1. YCu3Au [I4mm]: ML-DFT-r2SCAN unscreened plasma frequency 5.21 eV